Approximate values: calculated results with some random noise added.

For Cu migration by the vacancy mechanism in W (Im-3m, bcc, on W's site, paired with a vacancy of W), the binding energy of the solute-vacancy pair (positive when bound) at the approximate r2SCAN meta-GGA level of theory is 0.21 eV.
Method: approximate r2SCAN meta-GGA; property: binding energy of the solute-vacancy pair (positive when bound); structure: Ag-vacancy-assisted migration of Ag-site Ta in fcc Ag (Fm-3m) (remark: The lowest form has the vacancy as far from the guest as the definition allows, so they may repel, and be kept together only by the definition); value: 0.02 eV.
For Ni-vacancy-assisted migration of Ni-site Mn in fcc Ni (Fm-3m), the binding energy of the solute-vacancy pair (positive when bound) expected from approximate r2SCAN meta-GGA is about 0.0 eV.
We consider Al-vacancy-assisted migration of Al-site Pt in fcc Al (Fm-3m), for which the approximate r2SCAN meta-GGA binding energy of the solute-vacancy pair (positive when bound) is 0.1 eV.
System: Ti-vacancy-assisted migration of Ti-site Zr in hcp Ti (P6_3/mmc); functional: approximate r2SCAN meta-GGA; binding energy of the solute-vacancy pair (positive when bound): 0.18 eV.
Estimated binding energy of the solute-vacancy pair (positive when bound) for Cu-vacancy-assisted migration of Cu-site Au in fcc Cu (Fm-3m) (approximate r2SCAN meta-GGA): 0.15 eV.
Based on approximate r2SCAN meta-GGA, the binding energy of the solute-vacancy pair (positive when bound) for Ti-vacancy-assisted migration of Ti-site Al in hcp Ti (P6_3/mmc) is estimated at 0.0 eV.
For Cu-vacancy-assisted migration of Cu-site Re in fcc Cu (Fm-3m) (remark: The lowest form has the vacancy as far from the guest as the definition allows, so they may repel, and be kept together only by the definition), we find the approximate r2SCAN meta-GGA binding energy of the solute-vacancy pair (positive when bound) to be 0.1 eV.
With exchange and correlation described by approximate r2SCAN meta-GGA, the binding energy of the solute-vacancy pair (positive when bound) for Rh-vacancy-assisted migration of Rh-site Ni in fcc Rh (Fm-3m) is about -0.05 eV.
We report the approximate r2SCAN meta-GGA binding energy of the solute-vacancy pair (positive when bound) for Mg migration by the vacancy mechanism in Cu (Fm-3m, fcc, on Cu's site, paired with a vacancy of Cu) as about 0.2 eV.
The value we adopt for the approximate r2SCAN meta-GGA binding energy of the solute-vacancy pair (positive when bound) of Au-vacancy-assisted migration of Au-site Nb in fcc Au (Fm-3m) is about 0.09 eV.
The short answer is that the approximate r2SCAN meta-GGA binding energy of the solute-vacancy pair (positive when bound) for Ag-vacancy-assisted migration of Ag-site Pd in fcc Ag (Fm-3m) is 0.0 eV.
Entry for Ru-vacancy-assisted migration of Ru-site Ge in hcp Ru (P6_3/mmc): approximate r2SCAN meta-GGA binding energy of the solute-vacancy pair (positive when bound) = about 0.5 eV.
